Output of a DFT surrogate for possibly hypothetical materials (not first-principles results):

ML-r2SCAN meta-GGA run on triclinic Mn3RhSi (#1) finished: Drude plasma energy ħΩ_p = 1.80 eV
ML-HSE06 hybrid DFT run on rhombohedral Li3LaTi2V2O12 (#146) finished: static relative permittivity = 71
ML-r2SCAN meta-GGA run on SeO3 (P21/c), (10-2) surface finished: ionisation energy = 9.47 eV
ML-HSE06 + SOC run on interface of Zn0.1875Cd0.8125Se with Zn0.4375Cd0.0625Mg0.5Se, strained to Zn0.5Cd0.5Se (001) (remark: this method failed a lab check) finished: valence band offset of Zn0.1875Cd0.8125Se with respect to Zn0.4375Cd0.0625Mg0.5Se = 0.44 eV
ML-r2SCAN meta-GGA run on orthorhombic CaCuPt2O6(121) surface (#71) finished: ionisation energy = 5.45 eV
ML-r2SCANh run on tetragonal MgHgSn2P4 (#82) finished: static relative permittivity = 13.2
ML-r2SCAN with hybrid band edges run on amorphous Al0.8Y0.2O1.5 on monolayer MoTe2 (remark: a learned potential made the glass; this method failed a lab check) finished: ΔE_c (Al0.8Y0.2O1.5 relative to MoTe2) = 1.82 eV
ML-r2SCAN meta-GGA run on orthorhombic Pu2TaMn2Cu3O9 (#19) finished: shear elastic modulus = 40.1 GPa
ML-r2SCAN with HSE06's shift run on amorphous 68.4PbO·31.6Lu2O3 (remark: a learned potential made the glass; this method failed a lab check) finished: predicted Tauc band gap = 2.80 eV
ML-r2SCAN meta-GGA run on tetragonal Ca3Sn2(201) surface (#127) finished: WF = 3.41 eV
ML-r2SCAN+rVV10 run on amorphous 50SnO2·29.2ZnO·16.7SiO2·4.2Ga2O3 (remark: a learned potential made the glass) finished: ΔE_form = -1.93 eV atom⁻¹
ML-HSE06 hybrid DFT run on amorphous Si9As23Te37Se31 (remark: a learned potential made the glass) finished: predicted E_g (without band tails) = 1.75 eV
ML-r2SCAN meta-GGA run on monoclinic Cd12Te9SeS2 (#8) finished: K_0 = 43.0 GPa
ML-r2SCAN meta-GGA run on As in the Mo matrix (T = 600 K) finished: GB segregation free energy = -1.23 eV
ML-r2SCAN meta-GGA run on tetragonal ScTi2Mg4 (#139) finished: E_form = 0.03 eV atom⁻¹
ML-r2SCAN+rVV10 run on amorphous Sb27Ge20Te32Se21 (remark: a learned potential made the glass) finished: ΔE_form = -0.02 eV atom⁻¹